Pb5Sn (#164) / ML-r2SCAN+rVV10 / incompressibility: 46.3 GPa
(1 0 -1) La3AcSe2 surface (#15) / ML-r2SCAN+rVV10 / E_surf: 0.75 J/m^2
Dy4Zr24C17O14 (#59) / ML-r2SCAN / G: 122 GPa
LiAl12InTe11S3 (I-42d), (110) surface / an ML model of the study of adsorption in HSE06 (starting from r2SCAN+rVV10's structures) / energy of adsorption of CO from the Heyd–Scuseria–Ernzerhof (HSE06) functional: -0.53 eV
Hf3Ti12GaN10 (P3), (0001) surface / ML-r2SCAN / workfunction: 4.59 eV
α-W(110)/orthorhombic Li2PdO2(001) junction / ML-r2SCAN+rVV10 (remark: this method failed a lab check) / interfacial work of separation: 1.99 J/m^2
Y2Pt4GaSn3 (#115) / ML-r2SCAN / G: 20.2 GPa
amorphous 90Ga2O3–10Al2O3 (mol%) / an ML model of a learned potential / ρ: 4.16 g/cm³
(0 0 1) double perovskite NiMnSc2O6 surface, from the bulk band edges / ML-HSE06 / ionization potential: 5.60 eV
Ag32SbO16N15S8 (#1) / ML-r2SCAN / r2SCAN high-frequency relative permittivity: 6.80
amorphous 54.8La2O3–38.7TiO2–6.5Nb2O5 (mol%) / ML-r2SCAN+rVV10 (remark: a learned potential made the glass) / elastic modulus: 86 GPa
Ba3MoO6 (C2/m) / ML-r2SCAN / high-frequency dielectric constant ε∞: 4.54